These calculated values have been blurred a little, so none is exact

cubic Y2O3 (Ia-3), complex of the V_O defect and the Ge-on-Y substitution at nearest-neighbour separation; approximate HSE06; thermodynamic -2/-3 level above the valence band: 4.56 eV